compound  space group  system  functional  remark  result
Ni3 P6 S23 Ta2  P1, #1  -  ML-DFT (r2SCAN)  -  electron mass (along c) 7 m_e
In4 Ir5 Sn1  P4/mmm, #123  -  ML-DFT (r2SCAN)  probably metallic, and in good metals electrons carry most of the heat  minimum lattice thermal conductivity 0.73 W/(m K)
Cs2 Mo1 O11 W1  P2₁, #4  -  ML-r2SCANh  -  estimated least direct gap 3.7 eV
monoclinic CuAl (10-1) on a trirutile ZnSb₂O₆ (100) substrate  -  -  ML-r2SCAN+rVV10 with HSE06 band edges  this method failed a lab check  hole barrier 3.3 eV
WV6Al5  Cmmm  -  ML-DFT (r2SCAN)  -  elastic constant (C33) 202 GPa
N1 Sb1 Sr3  P6₃/mmc, #194  T/K = 300  ML-r2SCAN+rVV10  -  tunnelling percent of conductivity 5
Ag2 N1 Sr8  C2/m, #12  -  ML-DFT (r2SCAN)  probably metallic, and in good metals electrons carry most of the heat  minimum lattice thermal conductivity 0.28 W/(m K)
Mn2Al3Zn4Ag3Se12  Cc  -  ML-r2SCAN+rVV10  -  vibrational free energy (600 K) -179 meV/atom
Ge7 Hf2 In17 Pd25 Y21  P4mm, #99  -  ML-DFT (r2SCAN)  -  cohesive energy with spin-orbit coupling 4.6 eV/atom
B2 Mg1 Se4  P-42m, #111  -  ML-r2SCAN + spin-orbit coupling  -  valence spin splitting 1.1 meV
F6 Rb1 Ti1 Tl1  P312, #149  -  ML-DFT (r2SCAN)  -  hole mass (in the ab plane) 3 m_e
Al1 Ba1 Ca7 Ga7 Pt8  Cmmm, #65  -  ML-DFT (r2SCAN)  -  reflectance (550 nm) 54 %
In1 Sc1 Te1  Pmma, #51  -  ML-r2SCAN+rVV10  -  reflectance (dip in reflectance) 43 %
strontium orthosilicate (Sr₂SiO₄)  Imma, #74  T/K = 300  ML-DFT (r2SCAN)  -  median free path (heat carriers) 11 nm
monoclinic NiMnLa₂O₆  -  -  ML-r2SCAN+U and HSE06  -  total infrared intensity 9820 km/mol
Ge3 In1 N3  P-43m, #215  -  ML-DFT (r2SCAN)  -  density 5.6 g/cm³
C2 S1 Ti4 Zn1  P-6m2, #187  -  ML-DFT (r2SCAN)  -  universal anisotropy index 0.11
Mg1 S2 Zn1  Pmc2₁, #26  -  ML-r2SCAN+rVV10  -  mean phonon frequency 231 cm-1
Co1 Hf1 O6 Te1  Fddd, #70  -  ML-DFT (r2SCAN)  -  transverse sound speed 3.1 km/s
Mo6 Ta1 W1  P4/mmm, #123  -  ML-DFT (r2SCAN)  -  elastic constant (C12) 168 GPa
Cu5 Mo1 Ru6  Cmmm, #65  -  ML-DFT (r2SCAN)  -  sunlight absorbed by an opaque piece 28 %
Ir1 Ni3  P6₃/mmc, #194  -  ML-DFT (r2SCAN)  -  size of the spin polarisation at Fermi level 62 %
Rh1 Sb1 Ta1  P4/nmm, #129  -  ML-DFT (r2SCAN)  -  resistivity times mean free path along best axis 14 ×10⁻¹⁶ Ω m²
Au (001) coating on Si-terminated W5Si3-structured W₅Si₃ (110)  -  -  ML-r2SCAN+rVV10  -  spacing 1.6 Å
Ca6 Cl1 I2 N3  P-3m1, #164  -  ML-DFT (r2SCAN)  -  estimated least direct gap with spin-orbit coupling 2.7 eV
Ag1 Al1 Ga1 Sr1  R3m, #160  -  ML-DFT (r2SCAN)  -  elastic constant (C12) 39 GPa
AuZrPt  Pmc21  -  ML-DFT (r2SCAN)  -  resistivity times mean free path along best axis 15 ×10⁻¹⁶ Ω m²
Rb2NiTe2  Immm  -  ML-r2SCAN+rVV10  -  distance to the next valence band 0.23 eV
Rh1 Ru1 U4  I422, #97  -  ML-DFT (r2SCAN)  -  universal anisotropy index 0.4
tetragonal Tb₂O₂Te (103) on cubic CdSe (110)  -  -  ML-r2SCAN+rVV10 with HSE06 band edges  4f levels left out  conduction offset (film less substrate) 1.1 eV
Ce3ScBi4Se2S12  I4mm  -  ML-r2SCAN+rVV10 shifted to the HSE06 gap  -  refractive index at 589 nm 3.6
cubic NiAl (110) grown on orthorhombic Gd₃GaO₆ (110)  -  -  ML-r2SCAN+rVV10  -  shortest distance across 1.9 Å